At the ML-RPBE level, the (111) surface of ZrMoGa in Amm2 shows a RPBE E_ad(CO) of -2.3 eV.
According to an ML model of the study of adsorption in HSE06 (starting from r2SCAN's structures), the (100) facet of Ge4W3 in Pmm2, No. 25 has a S adsorption energy (HSE06) of -1.7 eV.
According to an ML model of the study of adsorption in HSE06 (starting from r2SCAN's structures), the (110) facet of FeSb2Zr5 in I4/mcm, No. 140 has a HSE06 adsorption energy of OH of -2.2 eV.
According to ML-r2SCAN, the (100) surface of Y2MgAg4Al3 in P-4m2 has a meta-GGA (r2SCAN) adsorption energy for *F of -2.5 eV.
According to an ML model of the study of adsorption in HSE06+D4 (starting from r2SCAN's structures), the (011) facet of AsGa in Pnma, No. 62 has a HSE06+D4 adsorption energy of sulfur of -0.2 eV.
At the ML-RPBE level, the (01-11) facet of CN3Sc2Ti6 in P-3, No. 147 shows a RPBE ΔE_ads(*C) of 0.2 eV.
At the ML model of the study of adsorption in HSE06+D4 (starting from r2SCAN's structures) level, the (110) facet of Nb3W in Fm-3m, No. 225 shows a HSE06+D4 adsorption energy of fluorine of -2.1 eV.
At the ML-r2SCAN level, the (001) facet of CGe2La4 in Cmce, No. 64 shows a meta-GGA (r2SCAN) adsorption energy for *S of -3.0 eV.
At the ML model of the study of adsorption in HSE06+D4 (starting from r2SCAN+rVV10's structures) level, the (013) facet of PtTa2V in Ama2, No. 40 shows a CO adsorption energy (HSE06+D4) of -3.1 eV.
At the ML model of the study of adsorption in HSE06+D4 (starting from r2SCAN+D4's structures) level, the (0001) facet of InLa2Te in R3m, No. 160 shows a HSE06+D4 adsorption energy of hydrogen of -1.0 eV.
At the ML-r2SCAN level, the (100) facet of MoNiO6Sr2 in I4/m, No. 87 shows a meta-GGA (r2SCAN) adsorption energy for *H of -0.6 eV.
According to ML-RPBE, the (001) facet of C3S9Ti6V in P4/mmm, No. 123 has a RPBE ΔE_ads(*C) of 3.7 eV.
At the ML-RPBE level, the (10-17) surface of ScNb2N3 in R3m shows a RPBE ΔE_ads(*H) of -0.8 eV.
According to ML-r2SCAN, the (10-10) surface of LaNi5 in P6/mmm has a meta-GGA (r2SCAN) adsorption energy for *S of -3.3 eV.
At the ML model of the study of adsorption in HSE06 (starting from r2SCAN's structures) level, the (001) facet of CuIr2Ti in Pmmn, No. 59 shows a HSE06 adsorption energy of CO of -2.0 eV.
At the ML-RPBE level, the (102) facet of MgNPSi in I2_12_12_1, No. 24 shows a RPBE ΔE_ads(*O) of -0.3 eV.
According to ML-r2SCAN, the (001) facet of AlPSr2 in Amm2, No. 38 has a meta-GGA (r2SCAN) adsorption energy for *O of -2.1 eV.
According to an ML model of the study of adsorption in HSE06+D4 (starting from r2SCAN+rVV10's structures), the (100) facet of CTi in Fm-3m, No. 225 has a HSE06+D4 adsorption energy of hydrogen of -0.7 eV.
According to ML-RPBE, the (100) facet of Ca2Ni3 in Immm, No. 71 has a RPBE E_ad(OH) of -1.7 eV.
At the ML-RPBE level, the (011) facet of Ge2MnRh in P2_1/m, No. 11 shows a RPBE ΔE_ads(*S) of -0.8 eV.
At the ML model of the study of adsorption in HSE06 (starting from r2SCAN+rVV10's structures) level, the (0001) surface of Al2Ga4O9 in P-3c1 shows a S adsorption energy (HSE06) of 1.1 eV.
According to ML-BEEF-vdW, on RPBE's structures, the (10-11) facet of Mo3Se2 in R32, No. 155 has an adsorption energy ΔE_N calculated with the BEEF-vdW functional of 0.0 eV.
According to ML-RPBE, the (0001) facet of corundum-type Mg4Nb2O9 has a RPBE ΔE_ads(*H) of 1.5 eV.
At the ML-r2SCAN level, the (100) facet of Cd3HgTe4 in P-43m, No. 215 shows a meta-GGA (r2SCAN) adsorption energy for *F of 0.7 eV.
According to ML-RPBE, the (114) facet of As2Ir2SnZr in P-4m2, No. 115 has a RPBE ΔE_ads(*H) of -0.4 eV.
At the ML model of the study of adsorption in HSE06+D4 (starting from r2SCAN's structures) level, the (011) facet of Ca6Ru5 in Immm, No. 71 shows a HSE06+D4 adsorption energy of oxygen of -2.1 eV.
At the ML-r2SCAN level, the (10-1) surface of Nb31VGe15B in P1 shows an energy of adsorption of CH3 (r²SCAN meta-GGA) of -0.4 eV.
According to ML-RPBE, the (210) facet of Au2Ta3 in P4/m, No. 83 has a RPBE ΔE_ads(*H) of -0.7 eV.
According to ML-r2SCAN, the (30-31) surface of LaAgGa in P-6m2 has an energy of adsorption of NH3 (r²SCAN meta-GGA) of -0.8 eV.
At the ML-RPBE level, the (110) surface of KGa2Cl7 in Pna21 shows a RPBE ΔE_ads(*N) of 2.6 eV.
According to ML-r2SCAN, the (10-1) facet of C6Ca5Cr in C2/m, No. 12 has an energy of adsorption of OH (r²SCAN meta-GGA) of -2.2 eV.
According to ML-r2SCAN, the (110) facet of Al8Pd4Sm in I4/mmm, No. 139 has a meta-GGA (r2SCAN) adsorption energy for *O of -2.0 eV.